Estimates from a network trained on simulations:

Q: What does ML-HSE06+D3 give for Ba4TeP4S3 (R-3m, #166)?
A: The estimated direct band gap is 1.7 eV.